Estimated by a model fitted to DFT

1. tetragonal SrTiO3 [I4/mcm], Ta–N defect pair (TaTi–NO): ML-predicted HSE06 binding energy (positive if they attract) (Fermi level at the conduction band's bottom) -0.02 eV
2. diamond-cubic C [Fd-3m], vacancy-assisted diffusion of substitutional La on C sites, neutral charge state: ML-estimated HSE06 migration barrier 9.63 eV
3. fluorite-type CaF2 [Fm-3m], I interstitial migration, 1- charge state: ML-r2SCAN migration barrier 0.88 eV
4. bixbyite Sc2O3 [Ia-3], vacancy-assisted diffusion of substitutional Cl on O sites, 3+ charge state: ML-predicted HSE06 migration barrier 1.77 eV